Predictions of a model fitted to DFT for possibly hypothetical materials

At the ML-r2SCAN+rVV10 level, a dilute Ti impurity in Sb (R-3m) shows a ΔH_sol (elemental solute reference) of 0.70 eV.
According to ML-r2SCAN with HSE06 band edges, the O self-interstitial in SbB3O6 (P63) (at the chemical potential limit most favorable to the defect) (remark: further charges may be stable) has an E_form (E_F at midgap) of 2.29 eV.
According to ML-r2SCAN+rVV10, amorphous Si65Mg22B13 oxynitride with 15% N (remark: a learned potential made the glass) has a tensile modulus of 88 GPa.
At the ML-r²SCAN level, Zr2AlMg2 (P4/mbm) shows a room-temperature resistivity of 51 uOhm cm.
According to ML-r2SCAN+rVV10, LaAu2Ag2 (P-1) has a formation energy from the elements of -0.45 eV atom⁻¹.
At the ML-r²SCAN level, crystalline NbPd on amorphous HfO2 with 2 O/nm² between them (remark: a learned potential made the glass; this method failed a lab check) shows an effective work function of 4.16 eV.
At the ML-r2SCAN+rVV10 level, a-(Ta2O5)0.562(PbO)0.438 (remark: a learned potential made the glass) shows a density of 7.87 g/cc.
According to ML-r2SCAN+rVV10, the Al2SiO5(001)–Mg(0001) interface (remark: this method failed a lab check) has a work of separation W_sep of 0.92 J/m2.